Surrogate-model predictions

compound  symmetry  system  functional  remark  result
monoclinic HfO2  P21/c  interstitial Be next to interstitial Cu  estimated HSE06  shallow levels aren't counted  position of the +3/+1 level above the VBM 3.97 eV
theta-Al2O3  -  interstitial Al atom adjacent to Cu on the Al sublattice  ML-estimated HSE06  -  energy lowering upon pairing, Cu_Al(-2) + Al_i(+1) → Cu_Al–Al_i(-1) 2.44 eV
monoclinic ZrO2  -  As in place of one O atom next to As in place of one Zr atom  estimated HSE06  shallow levels aren't counted  E(+2/0) − E_VBM 2.24 eV
3C-SiC  -  Al_C-O_C pair  ML-estimated HSE06  shallow levels aren't counted  transition level above valence band (+2/+1) 0.5 eV
diamond cubic Si  Fd-3m  O_i-O_i pair  ML-estimated HSE06  -  binding energy in the neutral charge state 0.64 eV